Surrogate-model predictions

Compound	Case	Theory	Pair binding energy (Al_Si(0) + Ni_i(+1) → Al_Si–Ni_i(+1)) [eV]
3C-SiC	nearest-neighbor pair of interstitial nickel and aluminum substituting for silicon	surrogate HSE06	1.19